Machine-learning estimates, not calculations

N_O-Sc_Hf in ferroelectric orthorhombic HfO2 was studied in estimated HSE (remark: shallow levels aren't counted), where its E(-2/-1) - E_VBM equals 2.24 eV. F_i-Ni_i in 2H-WSe2 (P6_3/mmc, hexagonal) was studied in ML-HSE (remark: shallow levels aren't counted), where its E(-1/0) - E_VBM equals 1.12 eV. F_O-Fe_Si in low quartz (SiO2) was studied in ML-estimated HSE (remark: shallow levels aren't counted), where its E(-2/0) - E_VBM equals 6.44 eV. Within estimated HSE, Co_i-N_i in Si-I is found to have a binding energy E_b (> 0 is attractive) for neutral defects of 1.79 eV.